Crystal  Functional  Remark  Energy of formation (E_form) [eV per atom]
amorphous silicon-antimony-sulfur (14 at.% Si, 11 at.% Sb and 75 at.% S)  ML-r2SCAN+D3  a learned potential made the glass  -0.28
amorphous gallium-germanium-silicon-sulfur (13 at.% Ga, 41 at.% Ge, 19 at.% Si and 27 at.% S)  ML-r2SCAN+D3  a learned potential made the glass  -0.23
amorphous germanium-silicon-tellurium-selenium (31 at.% Ge, 30 at.% Si, 13 at.% Te and 26 at.% Se)  ML-r2SCAN+D3  a learned potential made the glass  -0.05
amorphous Si88Mg7Ti5 oxynitride with 21% N  ML-r2SCAN  a learned potential made the glass  -2.46
amorphous Si19.9Mg11.5Al6.9O61.7  ML-r2SCAN  a learned potential made the glass  -2.96
amorphous Sr23.1Ge16.8Y2.1O54.6N3.5  ML-r2SCAN  a learned potential made the glass  -2.69
amorphous silicon-antimony-tellurium-selenium (23 at.% Si, 19 at.% Sb, 52 at.% Te and 6 at.% Se)  ML-r2SCAN+D3  a learned potential made the glass  -0.01
amorphous Si31.4Y6.9O38.9N22.8  ML-r2SCAN  a learned potential made the glass  -2.29
amorphous silicon-antimony-selenium-sulfur (6 at.% Si, 13 at.% Sb, 11 at.% Se and 70 at.% S)  ML-r2SCAN+D3  a learned potential made the glass  -0.11
amorphous barium-gallium-germanium-antimony-sulfur (24 at.% Ba, 14 at.% Ga, 24 at.% Ge, 6 at.% Sb and 32 at.% S)  ML-r2SCAN+D3  a learned potential made the glass  -0.94
amorphous gallium-antimony-selenium-sulfur (21 at.% Ga, 24 at.% Sb, 45 at.% Se and 10 at.% S)  ML-r2SCAN+D3  a learned potential made the glass  -0.38
amorphous Si19.2Al10.9Mg7.5O62.3  ML-r2SCAN  a learned potential made the glass  -2.98
amorphous Si19.1La16.7Al4O42.8N17.5  ML-r2SCAN  a learned potential made the glass  -2.73
amorphous La/Mg-doped SiO2 (11 cation % La and 8 cation % Mg)  ML-r2SCAN  a learned potential made the glass  -3.00
amorphous Si14Y13.3Ta5.3Al2.5O64.9  ML-r2SCAN  a learned potential made the glass  -3.28
amorphous gallium-antimony-tellurium (22 at.% Ga, 14 at.% Sb and 64 at.% Te)  ML-r2SCAN+D3  a learned potential made the glass  -0.14
amorphous Si51Sc29Mg20 oxide  ML-r2SCAN  a learned potential made the glass  -3.14
amorphous Si31.7Ta3.5O49.9N14.9  ML-r2SCAN  a learned potential made the glass  -2.39
amorphous Mg18.4Al14.7Si8.8O58.1  ML-r2SCAN  a learned potential made the glass  -2.99
amorphous gallium-antimony-selenium-sulfur (14 at.% Ga, 8 at.% Sb, 55 at.% Se and 23 at.% S)  ML-r2SCAN+D3  a learned potential made the glass  -0.18
amorphous As50Ta25Ti25 oxynitride with 34% N  ML-r2SCAN  a learned potential made the glass  -1.83
amorphous germanium-silicon-selenium-sulfur (17 at.% Ge, 24 at.% Si, 44 at.% Se and 15 at.% S)  ML-r2SCAN+D3  a learned potential made the glass  -0.30
amorphous As45Al46Sc9 oxide  ML-r2SCAN  a learned potential made the glass  -2.63
amorphous Si17.5Al10.8Ti8.9O50.2N12.6  ML-r2SCAN  a learned potential made the glass  -2.58